Machine-learning estimates, not calculations

{"formula": "polar orthorhombic hafnium dioxide", "sg": "#29", "case": "complex formed by substitutional carbon on the oxygen site and substitutional sodium on the hafnium site", "xc": "ML-HSE06", "remark": "shallow levels aren't counted", "(+5/+3) transition level below the conduction band [eV]": 4.89}
{"formula": "diamond (carbon)", "case": "complex formed by a substitutional calcium atom and a substitutional germanium atom", "xc": "estimated HSE06", "remark": "shallow levels aren't counted", "(+2/+1) double donor level below the conduction band [eV]": 4.75}
{"formula": "4H-carborundum", "case": "complex formed by substitutional gold on the silicon site and a chromium interstitial defect", "xc": "estimated HSE06", "remark": "shallow levels aren't counted", "(+1/0) donor level below the conduction band [eV]": 2.33}
{"formula": "wurtzite GaN", "sg": "P63mc", "case": "Sr on Ga's site next to Zr on Ga's site", "xc": "surrogate HSE06", "remark": "shallow levels aren't counted", "(+1/0) donor level below the conduction band [eV]": 2.88}
{"formula": "2H-WS2", "sg": "P63/mmc", "case": "W on S's site next to interstitial H", "xc": "ML-predicted HSE06", "remark": "shallow levels aren't counted", "(+1/0) donor level below the conduction band [eV]": 0.88}